* orthorhombic Mg2CrO3 (space group Cmc21): ML-r²SCAN second-order elastic constant C44 59.3 GPa
* hexagonal Zr2AsSb (space group P63/mmc): ML-r²SCAN second-order elastic constant C44 106.0 GPa
* tetragonal YNi2B2P (space group I4/mmm): ML-r²SCAN second-order elastic constant C44 85.1 GPa
* rhombohedral YZr3N4 (space group R-3m): ML-r²SCAN second-order elastic constant C44 174.8 GPa
* monoclinic Ni3Fe(PS4)4 (space group Pm): ML-r²SCAN+U second-order elastic constant C44 19.7 GPa
* orthorhombic Ca11Y3Te12Au3S5 (space group Cmcm): ML-r²SCAN+rVV10 second-order elastic constant C44 24.3 GPa
* tetragonal Sc2Be2Ge2BiTe7 (space group I-42m): ML-r²SCAN+rVV10 and r²SCAN second-order elastic constant C44 19.9 GPa
* orthorhombic TiMo15 (space group Cmmm): ML-r²SCAN second-order elastic constant C44 107.6 GPa
* orthorhombic LaCaGaSn (space group Pmmm): ML-r²SCAN second-order elastic constant C44 35.2 GPa
* monoclinic PtAg2Bi2Ge2 (space group C2/m): ML-r²SCAN second-order elastic constant C44 20.7 GPa
* ScTiC2 (space group R-3m): ML-r²SCAN second-order elastic constant C44 133.8 GPa
* orthorhombic MgCaO2 (space group Pnma): ML-r²SCAN second-order elastic constant C44 66.0 GPa